# Predictions of a model fitted to DFT

MgRu$_{5}$B$_{2}$ (space group I4$_{1}$22)
functional: ML-r²SCAN
formation energy: -0.12 eV/atom

ZrPb$_{4}$WO$_{8}$ (space group P4mm)
functional: ML-HSE06
static dielectric constant: 33.0